# Properties predicted by machine learning for possibly hypothetical materials (not calculations)

When largely disordered LuNb on amorphous Al2O3 is calculated with ML-DFT (r2SCAN) (remark: a learned potential made the glass), the work of separation with slabs frozen at the interface geometry is 4.4 J/m^2. We ran ML-DFT (r2SCAN) on a MgCu gate electrode on a-ZrO<sub>2</sub> (remark: a learned potential made the glass) and found that its work of separation with slabs frozen at the interface geometry is 2.0 J/m^2. When a crystalline Ta<sub>3</sub>ZrC<sub>4</sub> gate electrode on a-ZrO<sub>2</sub> is calculated with ML-DFT (r2SCAN) (remark: a learned potential made the glass), the work of separation with slabs frozen at the interface geometry is 2.1 J/m^2. We ran ML-DFT (r2SCAN) on a crystalline SnC gate electrode on a-ZrO<sub>2</sub> (remark: a learned potential made the glass) and found that its work of separation with slabs frozen at the interface geometry is 1.5 J/m^2. When a crystalline VN gate electrode on a-HfO<sub>2</sub> is calculated with ML-DFT (r2SCAN) (remark: a learned potential made the glass), the work of separation with slabs frozen at the interface geometry is 1.8 J/m^2. When a Sr<sub>3</sub>Mn gate electrode on a-Al<sub>2</sub>O<sub>3</sub> is calculated with ML-DFT (r2SCAN) (remark: a learned potential made the glass), the work of separation with slabs frozen at the interface geometry is 2.5 J/m^2. When a crystalline Ti<sub>3</sub>IrSi<sub>4</sub> gate electrode on a-Al<sub>2</sub>O<sub>3</sub>, with 7 O/nm² at the interface is calculated with ML-DFT (r2SCAN) (remark: a learned potential made the glass), the work of separation with slabs frozen at the interface geometry is 2.3 J/m^2. When a crystalline Hf<sub>3</sub>Al gate electrode on a-Al<sub>2</sub>O<sub>3</sub>, with 4.5 O/nm² at the interface is calculated with ML-DFT (r2SCAN) (remark: a learned potential made the glass), the work of separation with slabs frozen at the interface geometry is 2.8 J/m^2.